| formula | symmetry | theory | result |
|---|---|---|---|
| CaFeAl | Imma | ML-r²SCAN | plasma energy 3.26 eV |
| YbCrSb3 | Pbcm | ML-r2SCAN, from the Fermi surface | ⟨ħω_p⟩ 2.90 eV |
| Ta2NiPd6 | Fmmm | ML-r²SCAN | plasma energy 3.95 eV |
| Ag$_3$Sb | Pm$\bar{3}$m, no. 221 | ML-r²SCAN | plasma energy 7.09 eV |
| CaLa$_2$Mg$_6$ | P6/mmm, no. 191 | ML-r²SCAN | plasma energy 3.38 eV |
| In27Bi25O | P1 | ML-r²SCAN | plasma energy 1.52 eV |
| BaIn$_2$Mg$_2$Rh$_2$Te | P$\bar{3}$m1, no. 164 | ML-r²SCAN | plasma energy 3.61 eV |
| Mg4SnGe8Pt4Au2 | P4/mmm | ML-r²SCAN | plasma energy 4.61 eV |
| ReZr | Pm$\bar{3}$m, no. 221 | an ML model of the bands' velocities (r2SCAN, with PBEsol's spin-orbit correction) | Drude plasma frequency calculated with r2SCAN 7.70 eV |
| AgSiTi | P$\bar{6}$m2, no. 187 | ML-r²SCAN | plasma energy 2.44 eV |
| CCr$_4$Ga$_2$Mn$_2$ | P4/mmm, no. 123 | ML-r²SCAN | plasma energy 2.67 eV |
| Ag$_3$S$_2$Se$_2$ | C2/m, no. 12 | ML-r²SCAN | plasma energy 2.99 eV |
| CsRb2In6 | Ima2 | ML-r²SCAN | plasma energy 2.23 eV |
| B$_6$Ta$_5$ | Cmmm, no. 65 | ML-r²SCAN | plasma energy 5.38 eV |
| Pd$_3$Sr$_3$Zn$_8$ | C2/m, no. 12 | ML-r²SCAN | plasma energy 4.01 eV |
| AgVZn$_2$ | P4/mmm, no. 123 | ML-r²SCAN | plasma energy 4.15 eV |
| CaCu$_2$F$_{12}$Pd$_2$ | Im$\bar{3}$m, no. 229 | ML-r²SCAN | plasma energy 1.57 eV |
| Au$_{14}$CuY | Pm$\bar{3}$n, no. 223 | ML-r²SCAN | plasma energy 5.10 eV |
| RhTa$_2$Te$_4$ | P4/mmm, no. 123 | ML-r²SCAN | plasma energy 2.42 eV |
| Pb$_2$Te$_3$Y | Immm, no. 71 | ML-r2SCAN+rVV10 | plasma energy 3.00 eV |
| LaNPdSi | P4/nmm, no. 129 | ML-r²SCAN | plasma energy 4.00 eV |
| FKSi$_2$Y | I$\bar{4}$m2, no. 119 | ML-r²SCAN | plasma energy 3.18 eV |
| Al$_2$Pt$_2$Si | P$\bar{3}$m1, no. 164 | ML-r²SCAN | plasma energy 5.54 eV |
| In$_2$Se$_{16}$Ti$_5$W$_6$ | C2/m, no. 12 | ML-r²SCAN | plasma energy 0.99 eV |
| NPdRhSr$_2$ | P4/mmm, no. 123 | ML-r²SCAN | plasma energy 3.89 eV |
| Cr$_3$Fe$_2$Rh$_{10}$ | R3, no. 146 | ML-r²SCAN | plasma energy 3.04 eV |
| CaFe$_7$O$_{22}$ScSr$_5$ | P2$_1$/c, no. 14 | ML-r2SCAN+U | plasma energy 2.56 eV |
| Sr3Ca4Ge4 | Immm | ML-r²SCAN | plasma energy 0.74 eV |
| AgAuSb | F$\bar{4}$3m, no. 216 | ML-r²SCAN | plasma energy 6.48 eV |
| PdTe$_2$Yb | Pmma, no. 51 | ML-r²SCAN | plasma energy 2.92 eV |
| As$_2$GeZr$_4$ | Cmcm, no. 63 | ML-r²SCAN | plasma energy 2.46 eV |
| AsBa$_8$N$_2$ | C2/m, no. 12 | ML-r2SCAN+rVV10, from the Fermi surface | ⟨ħω_p⟩ 1.18 eV |